ML-HSE06 predicts that CsAl23O34 (Amm2) has an estimated VBM–CBM gap of 3.7 eV. ML-PBE0 predicts that Cs3KPb5Po(CO3)4F4 (R3m) has an estimated VBM–CBM gap of 3.2 eV. ML-HSE06 gives CaCd₄S₅ (P3m1) an estimated VBM–CBM gap of 2.3 eV. ML-HSE06 gives NaZnFe₃N₄ (P-1) an estimated VBM–CBM gap of 1.9 eV. ML-GW (G₀W₀@r2SCAN) predicts that KSbO₃ (R-3) has an estimated VBM–CBM gap of 5.6 eV. ML-HSE06 predicts that Ba₂Nd₂Co₄O₁₁ (P2/m) (remark: 4f levels left out) has an estimated VBM–CBM gap of 0.0 eV. ML-HSE06 predicts that Mg₂InSbO₆ (P2₁/m) has an estimated VBM–CBM gap of 3.6 eV. ML-HSE06 gives Y₅Al₁₀Pt₂Rh (R-3m) an estimated VBM–CBM gap of 0.0 eV.